## yttrium(0001) deposited on 4H-structured silicon carbide (11−20)
ML-r²SCAN+rVV10 results
remark: this method failed a lab check
work of separation W_sep: 3.42 J/m²